Rough figures, taken from calculations and perturbed at random.

For Li migration by the vacancy mechanism in CaF2 (Fm-3m, fluorite-type, on Ca's site, paired with a vacancy of Ca, charge -3) (remark: The guest and the vacancy have formal charges of one sign, so they may repel, and be kept together only by the definition), approximate HSE06 gives the barrier to long-range migration in three dimensions as 1.45 eV.
The table lists the approximate HSE06 barrier to long-range migration in three dimensions for Ru interstitial migration in bixbyite indium(III) oxide (Ia3̄, q=+2) (remark: At the highest saddle the closed shell isn't the lowest electronic state; If the spin changes on the way, to 2 unpaired electrons, the barrier in r2SCAN could be as low as 2.16 eV) as 2.65 eV.
What does approximate r²SCAN give for the barrier to long-range migration in three dimensions of diffusion of C-site B via C vacancies in diamond-cubic carbon (Fd3̄m, q=-2, unpaired electrons: 1)? about 3.5 eV.
For a system consisting of diffusion of O-site S via O vacancies in rhombohedral lithium tantalate (R3c, q=+2) (remark: The lowest form's or the saddle's largest moves, in the smaller cell and then in HSE06, add up to over 0.8 Å, so HSE06's value is less sure), the approximate HSE06 ΔEm for migration in the (0 0 1) plane is 2.3 eV.
The value we adopt for the approximate r²SCAN migration barrier height along [0 0 1] of Cl interstitial migration in α-quartz germania (P3₁21, q=-1) is 0.35 eV.
According to approximate HSE06, the ΔEm for migration in the (0 0 1) plane for O interstitial migration in 4H-silicon carbide (P6₃mc, q=-2) equals about 3.54 eV.
For Ge interstitial migration in bulk 2H-tungsten diselenide (P6₃/mmc, q=0, unpaired electrons: 2) (remark: r2SCAN's barrier changed by -0.14 eV from the smaller supercell to the larger, so it may not be converged in the cell's size; If the spin changes on the way, to 0 unpaired electrons, the barrier in r2SCAN could be as low as 0.63 eV; If the spin changes on the way, to 0 unpaired electrons, the barrier in HSE06 could be as low as 0.56 eV), the ΔEm for migration in the (0 0 1) plane expected from approximate HSE06 is about 1.43 eV.
